Machine-learning estimates, not calculations

According to surrogate HSE06, F on N's site next to interstitial Cr in orthorhombic Si2N2O has an energy lowering upon pairing, F_N(+2) + Cr_i(+2) → F_N–Cr_i(+4) of -2.34 eV. At the estimated HSE06 level, Si interstitial [+1] in Ge [Fd-3m] (diamond-cubic) shows a migration barrier of 0.66 eV.